Estimates, from a fitted model

For each compound: ML-estimated lattice thermal conductivity [W/(m K)]; ML-estimated shear modulus [GPa]; ML-estimated bulk modulus [gigapascals]
TiSeO, 3.8, 31, 51
LiCaSb, 2.4, 31, 39
PtSb0.32Bi0.68, 1.8, 30, 120
Ca0.7546Mn0.2254Fe4Sb12.08, 1.5, 51, 90
GeBi3NdTe7, 0.51, 20, 38
LuNi0.8Co0.2Sb, 3.8, 61, 100
Al1.6Sb0.4Ru, 4.4, 80, 160
Ag3SiP7, 1.7, 37, 72
Sn3Ag6Ga4Cd3O18, 2.7, 34, 120
BaBiSO, 1.2, 23, 45
MgSb2S (Im-3), 2.3, 24, 44
RhAgS2, 6.1, 27, 90
Ni2SnHgTe4, 1.0, 20, 44
ZrIrTe, 5.6, 55, 110
PbSb4Ti7, 3.3, 54, 110
Sr0.356Ba0.534Fe4Sb12.02 (Im-3), 1.7, 52, 90
TiNb4S8, 6.4, 61, 100
Mg2BeSe3, 10, 23, 60
BaSiSb2, 1.9, 17, 38
ZnCe2BaTe5, 0.70, 20, 39
Cu1.7Al0.3Se1.9 (I-42d), 2.5, 21, 73
Ag3SiAs7 (P2_1/m), 0.9, 27, 61
Ca0.98Fe3.9Sb12.08Ru0.1, 1.6, 52, 90
Ba0.184Sr0.736Fe4Sb12.04, 1.7, 51, 90
Na4P2Ni, 1.6, 15, 30
Ge2Bi2Se5, 0.61, 23, 48
Li3GaS3Te3, 1.9, 16, 32
Nb0.86CoSb0.8Sn0.2, 3.8, 74, 160
PrPtZn (Pnma), 2.4, 27, 100
Ir2NbI, 5.2, 41, 100
ZnSiSb2, 11, 33, 59
Ta2TiGe, 11, 90, 180